formula; symmetry; system; method; remark; (0/-) level relative to the valence band maximum [eV]
chalcopyrite GeN2Zn; -; Si dopant on a N site; ML-HSE06 hybrid DFT; further charges may be stable; 2.19
monoclinic AlBiIr2S6; P2_1/m; vacant Al site; ML-HSE06 hybrid DFT; further charges may be stable; 0.20
rhombohedral Ag3K3Sb2; R-3m; native Sb interstitial; ML-HSE06 hybrid DFT; further charges may be stable; 1.03
monoclinic ordered CuIn0.5Ga0.5S2; C2; vacant Cu site; ML-HSE06 hybrid DFT; further charges may be stable; 0.06
Sr2P2S6; P21/c; Br on S's site; ML-r²SCAN with HSE06 band edges; further charges may be stable; 2.33
cubic BeCd3S4; P-43m; Li dopant on a Cd site; ML-r²SCAN with HSE06 band edges; further charges may be stable; 0.46
LaSiCrO5; Pm; Cl on O's site; ML-r²SCAN with HSE06 band edges; further charges may be stable; 3.98
Ba2Sc2(B2O5)(BO3)2; C2/c; Mg on Sc's site; ML-r²SCAN with HSE06 band edges; further charges may be stable; 1.34